Machine-learning estimates, not calculations

## wurtzite BeO, W interstitial, q = +2
ML-estimated r2SCAN results
migration barrier: 2.4 eV

## Ga2O3 (space group C2/m), Mn_i(+1), β-phase
ML-r2SCAN results
rate-limiting migration barrier: 0.3 eV

## SiC (space group P63mc), Mn on interstitial sites, q = +2, 4H
surrogate r2SCAN results
rate-limiting migration barrier: 2.8 eV

## MgO, mobile interstitial Ge, q = +4, rock-salt
ML-predicted r2SCAN results
migration barrier: 2.48 eV

## AlAs (space group F-43m), I_As–V_As pair in the +3 charge state, zinc-blende
surrogate r2SCAN results
migration enthalpy: 2.69 eV

## Al2O3 (space group C2/m), W interstitial in the +3 charge state, θ-phase
surrogate r2SCAN results
migration energy: 1.64 eV

## YF3, Cr(i) [0], orthorhombic
ML-HSE06 results
migration barrier: 0.98 eV

## TiSi2 (space group Fddd), Ta_Si + V_Si complex, C54
estimated r2SCAN results
rate-limiting migration barrier: 1.88 eV

## SiGe, ordered as zinc blende (the real alloy is random), C_int in charge state -1
ML-HSE06 results
migration barrier: 0.79 eV

## ZnSe (space group F-43m), substitutional Fe on the Zn sublattice diffusing with a Zn vacancy, q = -3, zinc-blende
surrogate r2SCAN results
diffusion barrier: 1.29 eV

## Y2O3 (space group Ia-3), vacancy-mediated As_O (V_O partner) carrying total charge -1, bixbyite
ML-r2SCAN results
diffusion barrier: 2.93 eV

## GaP (space group F-43m), interstitial La carrying total charge +3, zinc-blende
surrogate HSE06 results
hopping barrier for long-range diffusion: 1.47 eV

## ZnTe, Be(i) in charge state +2, zinc-blende
surrogate r2SCAN results
migration barrier: 0.52 eV

## CdTe, interstitially diffusing B, q = 0, zinc-blende
ML-estimated r2SCAN results
migration barrier: 0.73 eV

## CaF2 (space group Fm-3m), migration of interstitial Nb, fluorite-type, charge +5
surrogate r2SCAN results
migration barrier: 3.22 eV

## Au, Cl_Au-V_Au pair, fcc
ML-estimated r2SCAN results
diffusion barrier: 0.4 eV